Estimated by a model fitted to DFT

## α-Al2O3, carbon atom at an interstitial site next to a Cl_i interstitial
ML-predicted HSE06 results
binding energy when E_F lies at the conduction band's bottom: 0.4 eV

## cubic GaAs, nearest-neighbour pair of Na at an interstitial site and one Li atom in an interstitial position
ML-HSE06 results
binding energy (positive if they attract) (Fermi level at mid-gap): -0.27 eV